Rough figures, taken from calculations and perturbed at random

When Y on Ca's site next to Y on Ca's site in CaF2 (Fm-3m) is calculated with approximate hybrid DFT (HSE06) (remark: the host may rearrange around Y_Ca–Y_Ca(0)), the complex binding energy (positive if bound) for neutral defects is 1.08 eV.
When a N_C-O_C pair in zinc blende silicon carbide is calculated with approximate hybrid DFT (HSE06), the complex binding energy (positive if bound) for EF = Ev + Eg/2 is -0.69 eV.
We ran approximate hybrid DFT (HSE06) on Be on Ga's site next to interstitial Ga in beta-Ga2O3 (C2/m) (remark: Be_Ga–Ga_i(+2) has rearranged away from the named sites) and found that its complex binding energy (positive if bound) for EF = Ev + Eg/2 is 3.42 eV.
We ran approximate hybrid DFT (HSE06) on an Au_Si-Sb_Si pair in diamond cubic silicon (No. 227) and found that its complex binding energy (positive if bound) for neutral defects is 1.1 eV.